Q: What does ML-r2SCAN give for Nd2Si3O9 [#176]?
A: The ion-clamped dielectric constant is 2.93.

Task: estimate the ML-r2SCAN result for V3Fe3Cu5Ir3Pt2 [#129].
Answer: estimated E_g 0.00 eV

Task: estimate the ML-r2SCAN result for HoInTeS [#215].
Answer: K_0 39.9 GPa

Task: estimate the ML-r2SCAN result for LaBi2O3N [#11] (300 K).
Answer: lattice thermal conductivity without isotope scattering 3.3 W/mK